According to ML-r2SCAN+rVV10, a-Ge₁₁Se₁₁Si₄₁Te₃₇ (remark: a learned potential made the glass) has a density of 4.14 g/cm^3.
According to ML-r2SCAN+rVV10, amorphous Hf74Zn26 oxide (remark: a learned potential made the glass) has a Young's modulus of 137 GPa.
At the ML-r2SCAN with hybrid band edges level, the ML WS₂/a-Ba₀.₇Al₀.₃O₁.₁₅ interface (remark: a learned potential made the glass; this method failed a lab check) shows a conduction band offset (CBO, the insulator minus the semiconductor) of 3.08 eV.
At the ML-r2SCAN+rVV10 level, Ba₆HfSe₄S₆ in No. 147 shows a K_0 of 39.4 GPa.